Calculated results with some random noise added

{"compound": "4H-SiC", "space_group": "P63mc", "system": "Al on Si's site next to P on Si's site", "method": "approximate HSE06", "pairing energy for neutral defects (energy released on pairing) [eV]": 3.27}
{"compound": "gallium nitride GaN", "system": "(Sc_Ga + B_Ga) complex", "method": "approximate HSE06", "pairing energy for B_Ga (q = 0) + Sc_Ga (q = 0) -> (B_Ga–Sc_Ga) (q = 0) (energy released on pairing) [eV]": 0.1}
{"compound": "hafnium oxide HfO2", "space_group": "Pca21", "system": "(N_O + La_Hf) complex", "method": "approximate HSE06", "pairing energy for La_Hf (q = -1) + N_O (q = +1) -> (La_Hf–N_O) (q = 0) (energy released on pairing) [eV]": -0.03}
{"compound": "hexagonal La2O3", "system": "(V_O + Si_La) complex", "method": "approximate HSE06", "pairing energy for Si_La (q = +1) + V_O (q = +1) -> (Si_La–V_O) (q = +2) (energy released on pairing) [eV]": 0.37}
{"compound": "baddeleyite (ZrO2)", "system": "(Sr_Zr + Ca_Zr) complex", "method": "approximate HSE06", "remark": "the host may rearrange around Ca_Zr–Sr_Zr(+1); a lower state of Ca_Zr–Sr_Zr(+1) may be missing; the host may rearrange around Ca_Zr(0); the host may rearrange around Sr_Zr(0)", "pairing energy for Ca_Zr (q = 0) + Sr_Zr (q = 0) + h⁺ -> (Ca_Zr–Sr_Zr) (q = +1) (energy released on pairing) [eV]": 2.53}
{"compound": "cubic BN", "system": "C_N", "method": "approximate HSE06", "(0/1-) CTL above the VBM [eV]": 1.39}
{"compound": "alpha-quartz GeO2", "space_group": "P3121", "system": "P on Ge's site next to a vacancy of Ge", "method": "approximate HSE06", "remark": "P_Ge–v_Ge(-3) may not be converged; P_Ge–v_Ge can rearrange into a lower defect; v_Ge(-4) may not be converged; v_Ge can rearrange into a lower defect", "pairing energy for P_Ge (q = +1) + V_Ge (q = -4) -> (P_Ge–V_Ge) (q = -3) (energy released on pairing) [eV]": 2.98}
{"compound": "theta-Al2O3", "system": "(Mg_Al + Mg_Al) complex", "method": "approximate HSE06", "pairing energy for Mg_Al (q = 0) + Mg_Al (q = +1) -> (Mg_Al–Mg_Al) (q = +1) (energy released on pairing) [eV]": 0.55}
{"compound": "c-In2O3", "system": "(Zn_In + Zn_In) complex", "method": "approximate HSE06", "remark": "the host may rearrange around Zn_In–Zn_In(+1); the host may rearrange around Zn_In(+1)", "pairing energy for Zn_In (q = 0) + Zn_In (q = +1) -> (Zn_In–Zn_In) (q = +1) (energy released on pairing) [eV]": 1.57}
{"compound": "ordered crystalline InGaZnO4", "system": "Sn_i diffusion, q=+2", "method": "approximate HSE06", "remark": "r2SCAN's barrier changed by -0.48 eV from the smaller supercell to the larger, so it may not be converged in the cell's size; In r2SCAN a form with the displaced host atom further from the guest, or the host further rearranged, lies up to 0.3 eV below the lowest compact form", "ΔE_m ([0 1 0] direction) [eV]": 1.3}
{"compound": "zinc oxide ZnO", "system": "(V_O + V_O) complex", "method": "approximate HSE06", "pairing energy for V_O (q = 0) + V_O (q = 0) -> (V_O–V_O) (q = 0) (energy released on pairing) [eV]": -0.34}
{"compound": "β-Si3N4", "system": "(C_Si + C_Si) complex", "method": "approximate HSE06", "pairing energy for C_Si (q = 0) + C_Si (q = +1) -> (C_Si–C_Si) (q = +1) (energy released on pairing) [eV]": 0.49}
{"compound": "diamond-cubic Ge", "space_group": "Fd-3m", "system": "Si on Ge's site next to interstitial F", "method": "approximate HSE06", "pairing energy for neutral defects (energy released on pairing) [eV]": 0.23}
{"compound": "cubic Y2O3", "system": "(Hf_Y + Hf_Y) complex", "method": "approximate HSE06", "pairing energy for neutral defects (energy released on pairing) [eV]": 0.19}
{"compound": "anatase TiO2", "system": "(Y_Ti + Nb_Ti) complex", "method": "approximate HSE06", "remark": "the host may rearrange around Nb_Ti–Y_Ti(+2); the host may rearrange around Y_Ti(+1)", "pairing energy for Fermi level at the host's own trapped hole's level (energy released on pairing) [eV]": 0.01}
{"compound": "ordered Hf0.5Zr0.5O2", "space_group": "Pc", "system": "Y_Zr, an ordered alloy", "method": "approximate HSE06", "(0/1-) CTL above the VBM [eV]": 0.48}